Estimated by a model fitted to DFT

* hexagonal La2O3 [P-3m1], Y on La's site next to interstitial Fe: ML-HSE06 hybrid DFT complex binding energy for neutral pair from neutral constituents (positive = bound) 0.25 eV
* tetragonal SrTiO$_{3}$ [No. 140], oxygen–tin complex (O$_{\mathrm{Ti}}$–Sn$_{\mathrm{Sr}}$): ML-estimated HSE06 hybrid DFT complex binding energy for (O$_{\mathrm{Ti}}$–Sn$_{\mathrm{Sr}}$)$^{2+}$ from O$_{\mathrm{Ti}}^{0}$ + Sn$_{\mathrm{Sr}}^{2+}$ (positive = bound) 0.36 eV
* ordered Hf$_{0.5}$Zr$_{0.5}$O$_{2}$ [No. 7], tellurium–yttrium complex (Te$_{\mathrm{O}}$–Y$_{\mathrm{Hf}}$), an ordered alloy: ML-estimated HSE06 hybrid DFT complex binding energy for neutral pair from neutral constituents (positive = bound) 1.57 eV
* monoclinic ZrO$_{2}$, indium–silicon complex (In$_{\mathrm{Zr}}$–Si$_{\mathrm{Zr}}$): surrogate HSE06 hybrid DFT complex binding energy for (In$_{\mathrm{Zr}}$–Si$_{\mathrm{Zr}}$)$^{0}$ from In$_{\mathrm{Zr}}^{1-}$ + Si$_{\mathrm{Zr}}^{1+}$ (positive = bound) 0.6 eV